Machine-learning estimates, not calculations

We ran surrogate r²SCAN+rVV10 on CuSbS2 (001) covered by Ba3SnO (100) (remark: this method failed a lab check: work of separation) and found that its work of interfacial separation is 1.75 J/m².
We ran surrogate r²SCAN+rVV10 on Mn2Au (001) covered by AlTi4N3 (0001) and found that its work of interfacial separation is 3.81 J/m².
We ran surrogate r²SCAN+rVV10 on Pm-3m AuZn(110) on Pnma NiSi(001) and found that its work of interfacial separation is 2.56 J/m².
We ran surrogate r²SCAN+rVV10 on NiSb2 (110) covered by ZrGe2 (021) and found that its work of interfacial separation is 2.04 J/m².
We ran surrogate r²SCAN+rVV10 on Pm-3n V3Si(110) on R-3m Y2C(0001) and found that its work of interfacial separation is 2.7 J/m².
We ran surrogate r²SCAN+rVV10 on Pm-3m LuMg(110) on R32 Ni3Se2(01-12) and found that its work of interfacial separation is 2.75 J/m².
When Si3Ge (112) [diamond structure (110)] covered by MoP (10-10) is calculated with surrogate r²SCAN+rVV10 (remark: this method failed a lab check: work of separation), the work of interfacial separation is 2.08 J/m².
When RuS2 (100) covered by Al (100) is calculated with surrogate r²SCAN+rVV10 (remark: this method failed a lab check: work of separation), the work of interfacial separation is 1.79 J/m².
When SnTe (111) covered by CeO2 (111) is calculated with surrogate r²SCAN+rVV10, the work of interfacial separation is 0.53 J/m².
We ran surrogate r²SCAN+rVV10 on Pnma PdSi(111) on P6/mmm LaZn5(10-10) and found that its work of interfacial separation is 2.93 J/m².
We ran surrogate r²SCAN+rVV10 on Be (0001) bonded to HfSi2 (111) (remark: this method has passed no lab check, and failed one on pairs that react) and found that its work of separation (WoS) is 2.23 J/m².
When AgAuF4 (100) covered by SiSe2 (110) is calculated with surrogate r²SCAN+rVV10, the work of interfacial separation is 0.34 J/m².